Surrogate-model predictions

formula & system & functional & remark & charge-state transition level (+2/+1) referenced to the VBM [eV] \\
\hline
monoclinic hafnium oxide & complex formed by a Ti-for-Hf substitution and a W-for-Hf substitution & ML-estimated HSE06 & shallow levels aren't counted & 2.9 \\